These notes report only estimates from a machine-learned model of what the named methods would give, not calculations or measurements. Some random noise has been added.

The ML-r2SCAN functional places the dopant segregation energy (best interface site relative to the semiconductor interior, negative if the interface is preferred) for Al occupying one Si site located at the Si(110)/Zr5Ge3 (Mn5Si3 type) boundary (remark: an idealized interface) at -1.23 eV.
ML-HSE06 predicts the neutral-pair binding energy (positive when the pair is more stable than its separate neutral parts) for substitutional Zr and the Zr interstitial on neighbouring sites in Ge to be 2.0 eV.
Based on ML-r2SCAN+rVV10, the film-substrate work of separation (including relaxation, with the impurity remaining on the surface where it is more stable) for the TiAl(101)-on-La2SiO5(-101) (X1 oxyorthosilicate structure) interface carrying 3.5 Cl atoms per square nanometre (remark: this method failed a lab check: a work of adhesion's change between two substrates) is estimated at 0.7 J/m².
The ML-r2SCAN+rVV10 data give the relaxed work of separation for the Nb(110)-on-Si-ended La2SiO5(010) (X1 oxyorthosilicate structure) interface carrying 12.9 P atoms per square nanometre (remark: this method failed a lab check: a work of adhesion's change between two substrates) as 0.5 J/m².
Evaluating the work of adhesion (energy per area to part the interface into relaxed surfaces, leaving the impurity where the energy is lower) for the Bi(0001)-on-NiSi2(110) (fluorite structure) interface carrying 7.3 atoms of F per square nanometre (remark: this method has passed no lab check, and failed one on pairs that react) with ML-r2SCAN+rVV10 gives 0.51 J/m².
System: C substituting for Si with a single Sc interstitial as its nearest neighbour in silicon (remark: all defects neutral); functional: ML-HSE06; pair binding energy: 0.4 eV.
For Ir(111)/OsB2(110) (ruthenium diboride structure) with Al at a dose of 7.5e14 cm^-2 between film and substrate (remark: this method has passed no lab check, and failed one on pairs that react), the relaxed interfacial work of separation expected from ML-r2SCAN+rVV10 is 3.0 J/m².
In the ML-HSE06 description of the Na interstitial held at a monovacancy with three Te substituted in its first shell in silicon, the trap binding energy (last interstitial only, all species neutral, positive if trapped) is 1.3 eV.
Note that the ML-r2SCAN+rVV10 relaxed separation work (lower of the values for leaving the impurity on the film or on the substrate) for the W(110)/AlF3(01-12) (rhombohedral trifluoride structure) interface after the addition of H at 0.80 monolayer coverage (remark: this method failed a lab check: a work of adhesion's change between two substrates) is about 0.50 J/m2.
